Estimates from a network trained on simulations for real and hypothetical materials:

Formula, Symmetry, Method, Shear elastic modulus [GPa]
Ca3AgAs3, "Imm2, No. 44", ML-r²SCAN+rVV10, 29.0